Machine-learning estimates for real and hypothetical materials (not calculations)

NiSb (10-10) [P6_3/mmc]/AlAs (110) [F-43m] Schottky contact; ML-r2SCAN+rVV10 with HSE06 band edges (remark: this method failed a lab check); n-type Schottky barrier 0.97 eV
MoSi2 (001) [I4/mmm]/Te (10-10) [P3_121] Schottky contact; ML-r2SCAN+rVV10 with HSE06 band edges (remark: this method failed a lab check); n-type Schottky barrier 0.33 eV
NiB (110) [Cmcm]/AgScO2 (0001) [R-3m] Schottky contact; ML-r2SCAN+rVV10 with HSE06 band edges (remark: this method failed a lab check); n-type Schottky barrier 2.37 eV
P6/mmm TiB2(0001) on Cmc21 Ge2ON2(110); ML-r2SCAN+rVV10 with HSE06 band edges (remark: this method failed a lab check); n-type Schottky barrier 0.77 eV
PtAl (111) [P2_13]/Cu2CdSnTe4 (001) [I-42m] Schottky contact; ML-r2SCAN+rVV10 with HSE06 band edges (remark: this method failed a lab check); n-type Schottky barrier 0.18 eV
YAg (110) [Pm-3m]/Gd2O3 (110) [Ia-3] Schottky contact; ML-r2SCAN+rVV10 with HSE06 band edges (remark: this method failed a lab check; 4f levels left out); n-type Schottky barrier 0.88 eV
I4/mcm Mo5Ge3(101) on P-421m BaSe3(100); ML-r2SCAN+rVV10 with HSE06 band edges (remark: this method failed a lab check); n-type Schottky barrier 1.03 eV
TiN (100) [Fm-3m]/Ca2V2O7 (100) [P-1] Schottky contact; ML-r2SCAN+rVV10 with HSE06 band edges (remark: this method failed a lab check); n-type Schottky barrier 0.54 eV
Nb6C5 (021) [C2/m]/GaAs (110) [F-43m] Schottky contact; ML-r2SCAN+rVV10 with HSE06 band edges (remark: this method failed a lab check); n-type Schottky barrier 0.71 eV
Pb (111) [Fm-3m]/NdAlO3 (0001) [R-3c] Schottky contact, coincidence cell 4; ML-r2SCAN+rVV10 with HSE06 band edges (remark: this method failed a lab check; 4f levels left out); n-type Schottky barrier 1.20 eV
Fe (110) [Im-3m]/C (111) [Fd-3m] Schottky contact; ML-r2SCAN+rVV10 with HSE06 band edges (remark: this method failed a lab check); n-type Schottky barrier 4.33 eV
P63/mmc Ti(0001) on P21/c La2SiO5(10-1); ML-r2SCAN+rVV10 with HSE06 band edges (remark: this method failed a lab check); n-type Schottky barrier 1.53 eV
Fm-3m Au(110) on P6322 SrTa4O11(11-20); ML-r2SCAN+rVV10 with HSE06 band edges (remark: this method failed a lab check); n-type Schottky barrier 1.97 eV
Cmcm ZrSi(010) on P21/c ZrO2(111); ML-r2SCAN+rVV10 with HSE06 band edges (remark: this method failed a lab check); n-type Schottky barrier 1.12 eV
SrPd5 (10-10) [P6/mmm]/SrCaSi (100) [Pnma] Schottky contact; ML-r2SCAN+rVV10 with HSE06 band edges (remark: this method failed a lab check); n-type Schottky barrier 0.53 eV
Au (100) [Fm-3m]/InF3 (01-12) [R-3c] Schottky contact, coincidence cell 2; ML-r2SCAN+rVV10 with HSE06 band edges (remark: this method failed a lab check); n-type Schottky barrier 1.35 eV
Sn (110) [I4_1/amd]/SiC2N4 (110) [Pn-3m] Schottky contact, coincidence cell 3; ML-r2SCAN+rVV10 with HSE06 band edges (remark: this method failed a lab check); n-type Schottky barrier 3.01 eV
FeNi3 (100) [Pm-3m]/HfO2 (100) [Pca2_1] Schottky contact; ML-r2SCAN+rVV10 with HSE06 band edges (remark: this method failed a lab check); n-type Schottky barrier 1.80 eV
Pt3Te4 (0001) [R-3m]/NaCl (100) [Fm-3m] Schottky contact, coincidence cell 2; ML-r2SCAN+rVV10 with HSE06 band edges (remark: this method failed a lab check); n-type Schottky barrier 3.76 eV
Pd13Te3 (100) [Fd-3m]/CsPbCl3 (100) [Pm-3m] Schottky contact; ML-r2SCAN+rVV10 with HSE06 band edges (remark: this method failed a lab check); n-type Schottky barrier 1.04 eV
Ag (110) [Fm-3m]/PbSe (100) [Fm-3m] Schottky contact; ML-r2SCAN+rVV10 with HSE06 band edges (remark: this method failed a lab check); n-type Schottky barrier -0.29 eV
Sr3SnO (111) [Pm-3m]/LiTa3O8 (010) [C2/c] Schottky contact; ML-r2SCAN+rVV10 with HSE06 band edges (remark: this method failed a lab check); n-type Schottky barrier 0.39 eV
Sb (01-15) [R-3m]/AgGaSe2 (110) [I-42d] Schottky contact; ML-r2SCAN+rVV10 with HSE06 band edges (remark: this method failed a lab check); n-type Schottky barrier 0.40 eV
PtSe2 (0001) [P-3m1]/PrOI (001) [P4/nmm] Schottky contact; ML-r2SCAN+rVV10 with HSE06 band edges (remark: this method failed a lab check; 4f levels left out); n-type Schottky barrier 2.35 eV